# A fitted model's guesses for known or invented materials

ML-r2SCAN predicts that the (130) surface plane of lithium zinc fluorosulphate (LiZn(SO4)F) [C2/c] (from the bulk band edges) has an ionization potential of 8.13 eV.
ML-r²SCAN+rVV10 predicts that Y6As2PTe3 [C2/m] has a bulk modulus of 76 GPa.